Surrogate-model predictions

surrogate r2SCAN+rVV10 predicts that Fm-3m Rh2P(100) on Pnma SrSnO3(101) (remark: this method failed a lab check: work of separation) has a work per unit area to separate the interface into two free surfaces of 2.96 J m-2. surrogate r2SCAN+rVV10 gives C2/m AlNbO4(001) on P42/mnm GeO2(110) a work per unit area to separate the interface into two free surfaces of 1.07 J m-2. surrogate r2SCAN+rVV10 gives Pnma PdSi(011) on Immm Rb2PtS2(001) (remark: this method failed a lab check: work of separation) a work per unit area to separate the interface into two free surfaces of 0.5 J m-2. surrogate r2SCAN+rVV10 predicts that Pm-3m MgAg(100) on Pnma Ba3GeO(010) (remark: this method failed a lab check: work of separation) has a work per unit area to separate the interface into two free surfaces of 0.94 J m-2. surrogate r2SCAN+rVV10 gives R-3c LaCuO3(01-12) on Pnma CaSnO3(010) (remark: this method failed a lab check: work of separation) a work per unit area to separate the interface into two free surfaces of 3.15 J m-2. surrogate r2SCAN+rVV10 gives the rutile iridium oxide (100)/cubic KHgF3(110) interface (remark: this method failed a lab check: work of separation) a work per unit area to separate the interface into two free surfaces of 1.77 J m-2. surrogate r2SCAN+rVV10 predicts that the cubic rubidium hexachlorotellurate (100)/rhombohedral antimony telluride (0001) interface has a work per unit area to separate the interface into two free surfaces of 0.15 J m-2. surrogate r2SCAN+rVV10 gives the tetragonal PdHg(110)/tetragonal Nb5Te4(110) interface a work per unit area to separate the interface into two free surfaces of 1.01 J m-2. surrogate r2SCAN+rVV10 gives the B2 VTc(110)/C15 HfMo2(110) interface a work per unit area to separate the interface into two free surfaces of 5.3 J m-2. surrogate r2SCAN+rVV10 predicts that the tetragonal titanium aluminide (110)/fcc nickel(111) interface has a work per unit area to separate the interface into two free surfaces of 4.46 J m-2. surrogate r2SCAN+rVV10 gives Fd-3m LaPt2(100) on Fm-3m CaSe(100) (remark: this method failed a lab check: work of separation) a work per unit area to separate the interface into two free surfaces of 0.96 J m-2. surrogate r2SCAN+rVV10 gives the cementite-type Cr3C(010)/trigonal calcium metaantimonate (10-11) interface (remark: this method failed a lab check: work of separation) a work per unit area to separate the interface into two free surfaces of 3.58 J m-2. surrogate r2SCAN+rVV10 gives the cubic zinc ferrite (100)/orthorhombic strontium hafnate (010) interface a work per unit area to separate the interface into two free surfaces of 2.26 J m-2. surrogate r2SCAN+rVV10 gives Cmc21 Cs2S3(110) on F-43m AlP(111)A a work per unit area to separate the interface into two free surfaces of 0.52 J m-2. surrogate r2SCAN+rVV10 gives the hexagonal vanadium phosphide (10-10)/orthorhombic magnesium orthosilicate (100) interface (remark: this method failed a lab check: work of separation) a work per unit area to separate the interface into two free surfaces of 0.53 J m-2. surrogate r2SCAN+rVV10 gives the bcc tungsten(100)/cubic scandium trialuminide (100) interface a work per unit area to separate the interface into two free surfaces of 4.53 J m-2.